# A fitted model's guesses for real and hypothetical materials

When monoclinic HfO2(11-1)/Al4C3(0001) is calculated with ML-r²SCAN+rVV10 (remark: this method failed a lab check), the work of separation is 1.11 J/m². We ran ML-DD-RSH-CAM on V_{P} in Al8As7P [No. 216] (remark: further charges may be stable) and found that its transition level above valence band (+1/0) is 1.57 eV. We ran ML-HSE06 + SOC on the InxGa1−xAs (x = 0.5)/In0.4375Al0.0625Ga0.5P interface, coherently strained to (001)-oriented Zn0.875Cd0.125Se (remark: this method failed a lab check) and found that its electron barrier from the first layer into the second is 0.61 eV. When KSr4P2I3 [No. 71] is calculated with ML-r2SCAN, the shear modulus is 15.1 GPa. We ran ML-r2SCAN on Hf3Mo3C2Pt4 [No. 194] and found that its bulk modulus is 249 GPa. We ran ML-r2SCAN on Sr in Rh at 550 K and found that its free energy of segregation to grain boundaries is -1.85 eV. When a two-layer MoS3 slab is calculated with ML-r²SCAN+rVV10 (remark: this method failed a lab check), the work of separation is 0.316 J/m². We ran an ML model of a learned potential on amorphous Si0.56Al0.28Y0.16O1.78 and found that its density is 2.84 g/cm³.